Estimated by a model fitted to DFT

At the ML-hybrid DFT (HSE06) level, hafnium-site aluminum adjacent to vanadium in an interstitial position in monoclinic hafnium oxide (P2₁/c, no. 14) shows a binding energy of the complex for Al_Hf⁻ + vanadiumᵢ⁰ -> (Al_Hf–vanadiumᵢ)⁻ (positive means attraction) of 0.66 eV. According to surrogate HSE06, a Pt_Ge substitution next to a Cu_i interstitial in diamond-cubic Ge (Fd-3m) has a complex binding energy with E_F at mid-gap of 0.59 eV.